Estimates, from a fitted model

# ML-estimated band gap energy [electron volts]
CaTe₃Ge is 0.67
C2/m GeTeO is 1.61
Ce0.9Sm0.1O1.9 is 3.18
SbPAl₀.₇₅Pd₀.₂₅ is 0.76
CsH2(IO3)3 is 4.11
Zn4.8GaSn0.2O7 is 3.09
ZnC₀.₃₉Si₀.₆₁O₃ is 5.68
K₂Zn₀.₉₆Cd₀.₀₄S₂ is 3.77
Yb₅Ti₂NaTe₅O₇ is 0.86
LaBiS₃ is 0.97
Ga(BrO₃)₃ is 4.85
Sn₀.₈Ge₀.₂Se is 0.90
Na₈Ce₂I₁₈O₅₃ is 2.66
Nb₁.₉₂Ta₀.₀₈PdS₆ is 0.81
BaHfSb₀.₁N₁.₉ is 1.81
H₀.₅F₁.₅ is 5.33